## scandium titanium antimonide (Sc3TiSb5) in #193, paired Sc-on-Ti and Ti-on-Sc antisites, charge: 0
ML-r2SCAN+rVV10 results
energy to exchange two nearby atoms: 1.1 eV

## copper hafnium telluride (Cu4HfTe4) in #121, (102) surface plane
ML-DFT (r2SCAN) results
surface energy: 0.4 J/m²

## monoclinic MoO2(10-1)/monoclinic Ba2ZnO3(001) contact
ML-r2SCAN+rVV10 with HSE06 band edges results
remark: this method failed a lab check
electron barrier: 2.1 eV

## amorphous Co0.59B0.29Se0.12
ML-DFT (r2SCAN) results
remark: a learned potential made the glass
formation energy: 0.0 eV/atom

## hafnium zirconium tin nitride (HfZrSnN) in #174, neutral zirconium monovacancy, Zr-rich conditions
ML-DFT (r2SCAN) results
formation energy: 2.3 eV

## scheelite-type ErVO4
ML-DFT (r2SCAN) results
static dielectric constant: 16

## SrYNpO6 in P-31c, (11-22) surface, from the bulk band edges
ML-DFT (r2SCAN) results
ionization energy: 6.4 eV

## CuTiON in #160
ML-DFT (r2SCAN) results
formation energy: -1.6 eV per atom